Surrogate-model predictions for possibly hypothetical materials.

Within ML-r²SCAN+rVV10, Tl(0001) bonded to X1 oxyorthosilicate-type La2SiO5(100) (remark: this method failed a lab check) is found to have a min(W_sep, 2γ_metal) of 0.6 J m⁻².
Within ML-r²SCAN, CuYbTb [Pm] (remark: probably metallic, and in good metals electrons carry most of the heat) is found to have a minimum phonon thermal conductivity of 0.38 W m⁻¹ K⁻¹.
SnMg4Pd [Pmma] was studied in ML-r²SCAN, where its Im ε_inter at ħω = 1 eV equals 32.
Within ML-r²SCAN, ZnRhCaSi2 [I-4m2] is found to have a ratio of absorption cross-section to particle volume for a small sphere suspended in water at wavelengths of 400 to 700 nm of 20 μm²/μm³.